We used a machine-learned model to estimate what the named method would give for every value below; these are not calculations or measurements. Some random noise has been added.

If ML-r²SCAN is used for one boron atom in place of a host Si atom sitting between the Al film and the Si(111) surface (remark: an idealized interface), the resulting interface segregation energy is about -0.6 eV.
For CoAl(110) on rutile-type TiO₂(101) with 7.0 atoms/nm² of sulfur where the two meet (remark: this method failed a lab check: a work of adhesion's change between two substrates), ML-r2SCAN+rVV10 gives the interfacial work of separation (both surfaces relaxed, impurity retained by the one that binds it more strongly) as 0.46 J/m^2.
If ML-r²SCAN is used for the NiGe/Si(110) interface with a single chromium interstitial (remark: an idealized interface), the resulting interfacial segregation energy (energy at the preferred interface site, taking the semiconductor interior as zero) is about -2.5 eV.
With the ML-r²SCAN functional, the dopant segregation energy (best interface site relative to the semiconductor interior, negative if the interface is preferred) for one fluorine atom in an interstitial position at the PtGe₂/Si(110) interface (remark: an idealized interface) works out to -0.73 eV.
For reference, the ML-HSE06 binding energy E_b (isolated defects minus complex) for neutral pair from neutral constituents for the selenium-bismuth pair (Se_{O}–Bi_{O}) in zircon-type ZrSiO4 is 1.4 eV.
Checked the ML-HSE06 attachment energy (one extra neutral interstitial joining a neutral cluster, positive if bound) for the defect in Ge (germanium) made by adding an interstitial molybdenum atom to the Se2V cluster and got 2.5 eV.
[ML-r²SCAN] The best-site segregation energy (interface minus semiconductor interior) for interstitial scandium where TiNi (relaxed from COD 9010010) meets SiGe(110) (remark: an idealized interface) is about -3.4 eV.
Modelling Ag(001) bonded to TiN(001) with a sheet density of 1.1e15 hydrogen atoms per cm² in between (remark: this method has passed no lab check, and failed one on pairs that react) with ML-r2SCAN+rVV10, one finds that the work of separation is 1.2 J/m^2.
